| compound | space group | system | method | remark | result |
|---|---|---|---|---|---|
| KLi2YP2 | P-3m1 | Ga on Li's site | ML-HSE06 | further charges may be stable | transition level above valence band (0/-1) 1.36 eV |
| As4Nb21Te3(0001) surface | P-3m1, trigonal | - | ML-r2SCAN | - | work function 3.95 eV |